Neural-network predictions for possibly hypothetical materials (not first-principles results):

Calculations on monoclinic Ca3GeSb2As2P (space group P2_1/m, No. 11) with ML-r²SCAN yield a predicted E_gap of 0.00 eV.
Calculations on NiAuZn (space group Cm) with ML-r²SCAN yield a predicted E_gap of 0.00 eV.
Calculations on C21H21NO (space group P1) with ML-r2SCAN+rVV10 yield a predicted E_gap of 3.31 eV.
With ML-r2SCAN+rVV10, we obtain for monoclinic Tc2Ag2PdO9 (space group P2_1/m, No. 11) a predicted E_gap of 1.21 eV.
Calculations on BaRhSi (space group P4/nmm) with ML-GGA-PBEsol yield a predicted E_gap of 0.00 eV.
With ML-r2SCAN+U, we obtain for Ti12Nb2Si8Mo3O25 (space group P2/m) a predicted E_gap of 0.04 eV.
With ML-r2SCAN+rVV10, we obtain for orthorhombic Nb9Te18MoRu7 (space group Cmce, No. 64) a predicted E_gap of 0.00 eV.
With ML-r²SCAN, we obtain for monoclinic Si22BAsO48 (space group Pm, No. 6) a predicted E_gap of 4.40 eV.
Calculations on monoclinic Ca2LaTaO6 (space group C2/m, No. 12) with ML-r²SCAN yield a predicted E_gap of 4.16 eV.
Calculations on CaLa4Zn3Ge7 (space group C2/m) with ML-r²SCAN yield a predicted E_gap of 0.00 eV.
With ML-r2SCAN+U, we obtain for monoclinic Sr5Nb4CoO16 (space group P2_1/c, No. 14) a predicted E_gap of 2.56 eV.
With ML-r²SCAN, we obtain for tetragonal MoAl6Si (space group P4/mmm, No. 123) a predicted E_gap of 0.00 eV.